ML-r2SCAN+rVV10 gives the ordered KHg$_{0.5}$Cd$_{0.5}$Sb(11$\bar{2}$4) surface (P$\bar{6}$m2) a surface energy γ of 0.44 J m⁻².

ML-HSE06+SOC predicts that Si0.5Ge0.5/MgS on Si0.75Ge0.25(110) (remark: this method failed a lab check) has a conduction band offset of MgS with respect to Si$_{0.5}$Ge$_{0.5}$ of 0.46 eV.

ML-r2SCAN+rVV10 predicts that rhombohedral MoS$_2$(0001) covered by monoclinic Ba$_2$Bi$_2$O$_5$(100) (remark: this method failed a lab check) has an interfacial work of separation of 0.30 J m⁻².

ML-r²SCAN gives the (112) surface of ZrAl9NiGe2Pt (I-4m2) a surface energy γ of 1.26 J m⁻².

ML-r²SCAN predicts that the TaAl$_2$ZnPd$_4$Pt$_5$(101) surface (P$\bar{4}$m2) has a surface energy γ of 1.95 J m⁻².

ML-r2SCAN+rVV10 predicts that amorphous Mg65Al35 oxide (remark: a learned potential made the glass) has a formation energy E$_f$ of -3.01 eV/atom.

ML-r2SCAN+rVV10 gives FeCeO3 (R-3) a mean κ$_{lat}$ at 300 K with no phonon–isotope scattering (r2SCAN phonon BTE) of 4.6 W m⁻¹ K⁻¹.

ML-r²SCAN predicts that the Mg–Ag antisite pair in Ag$_3$Mg$_7$ (Im$\bar{3}$m) (charge: 0) has a site-exchange energy for two neighboring atoms of 0.78 eV.

ML-r²SCAN gives the Ti$_2$AlC–AlP(110) interface an interfacial energy σ of 0.21 J m⁻².

an ML model of a dielectric-dependent hybrid+SOC gives the interface of β-Al$_{1.5}$Ga$_{0.5}$O$_3$ with β-Al$_{0.75}$In$_{0.5}$Ga$_{0.75}$O$_3$, coherently strained to (010)-oriented β-Ga$_2$O$_3$ (remark: this method failed a lab check) a conduction band offset of β-Al$_{0.75}$In$_{0.5}$Ga$_{0.75}$O$_3$ with respect to β-Al$_{1.5}$Ga$_{0.5}$O$_3$ of -1.52 eV.

ML-r2SCAN+rVV10 with HSE06 band edges gives a trigonal Rb$_2$PtC$_2$(10$\bar{1}$0)/rhombohedral CrGeTe$_3$(0001) heterostructure a valence band offset of Rb$_2$PtC$_2$ with respect to CrGeTe$_3$ of 0.60 eV.

ML-r²SCAN gives a-GeTeS (atomic ratio Ge:Te:S = 30:17:53) (remark: a learned potential made the glass) a static k value of 8.4.

ML-r2SCAN+rVV10 predicts that a-Sn–Zn–Sr–O (23.4 at.% Sn, 9.6 at.% Zn, 5.4 at.% Sr and 61.7 at.% O) (remark: a learned potential made the glass) has a volumetric mass density of 6.09 g cm⁻³.

ML-r²SCAN predicts that WCo metallic glass (atomic ratio W:Co = 53:47) (remark: a learned potential made the glass) has a volumetric mass density of 15.54 g cm⁻³.

ML-RPBE predicts that the Sr$_2$IrCuC(101) surface (P4/mmm) has an adsorption energy of atomic chlorine at the GGA-RPBE level of -2.42 eV.

ML-r²SCAN gives BiMgZnO$_4$ (Imma) (remark: without LO-TO splitting) an ω$_{max}$(Γ) of 574 cm-1.

ML-r²SCAN gives a neutral O vacancy in Ti17O32 (C2/m) (O-rich) an E$_{form}$ of 5.28 eV.

ML-r2SCAN+rVV10 predicts that the (210) surface of MgScGa (Pnma) has an E$_{vac}$ − E$_F$ of 3.99 eV.

ML-HSE predicts that interstitial Mn (Mn$_{i}$) in Mg$_3$MnAg$_2$O$_6$ (P1) (remark: further charges may be stable) has an E(0/1+) - E$_{VBM}$ of 2.01 eV.

ML-HSE06+SOC predicts that the interface of CdS$_{0.8125}$Se$_{0.1875}$ with InAs, coherently strained to (001)-oriented In$_{0.6875}$Ga$_{0.3125}$Sb (remark: this method failed a lab check) has a conduction band offset of InAs with respect to CdS$_{0.8125}$Se$_{0.1875}$ of -0.48 eV.

ML-r²SCAN predicts that Rh$_4$NiZn$_5$ (P4/mmm) has a modulus of rigidity of 80 GPa.

ML-r²SCAN gives a-Si–Ti–B–O (19.9 at.% Si, 8.9 at.% Ti, 5.5 at.% B and 65.8 at.% O) (remark: a learned potential made the glass) a static k value of 5.78.

an ML model of a learned potential gives a-Si–Mg–O–N (30.5 at.% Si, 9.6 at.% Mg, 38.3 at.% O and 21.6 at.% N) a volumetric mass density of 2.69 g cm⁻³.

ML-r²SCAN predicts that the Zr$_3$Cu$_4$Si$_2$–Si(110) interface, with interfacial Se has an interfacial energy σ of 0.45 J m⁻².

ML-r²SCAN gives the Ca$_2$PbTe$_3$(213) surface (I4/mmm) a surface energy γ of 0.39 J m⁻².

an ML model of a dielectric-dependent hybrid+SOC gives the interface of PbSnO$_3$ with CaSnO$_3$, coherently strained to (001)-oriented SrTiO$_3$ (remark: this method failed a lab check) a valence band offset of PbSnO$_3$ with respect to CaSnO$_3$ of 1.32 eV.

ML-r2SCAN+rVV10 with HSE06 band edges predicts that rhombohedral PtCoO$_2$(0001) on a HfO$_2$(100) [Pca2$_1$] substrate (remark: this method failed a lab check) has an n-type Schottky barrier of 2.61 eV.

ML-HSE06+SOC predicts that In0.6875Al0.3125As/In0.4375Ga0.5625P0.5Sb0.5 on In0.6875Ga0.3125As(001) (remark: this method failed a lab check) has a conduction band offset of In$_{0.4375}$Ga$_{0.5625}$P$_{0.5}$Sb$_{0.5}$ with respect to In$_{0.6875}$Al$_{0.3125}$As of 0.27 eV.

ML-r²SCAN predicts that FrH2PO4 (Fdd2) has a clamped-ion dielectric permittivity ε(∞) of 2.40.

ML-r2SCAN with HSE06 band edges predicts that an Au dopant on a Dy site in Dy2ZnS4 (Pnma) (at the chemical potential limit most favorable to the defect) (remark: further charges may be stable) has an energy of defect formation with the Fermi level at the gap centre of 1.20 eV.

ML-r²SCAN predicts that an amorphous SiO$_2$–HfO$_2$ dielectric stack incorporating a layer of Al–Pr–O with cation fractions of 75% Al and 25% Pr (remark: a learned potential made the glass; this method failed a lab check; the HfO2 is largely crystalline) has a Vth change of -0.139 V.

ML-r2SCAN+U+rVV10 gives MnMoTeO$_6$ (P2$_1$2$_1$2) (remark: without LO-TO splitting) an ω$_{max}$(Γ) of 939 cm-1.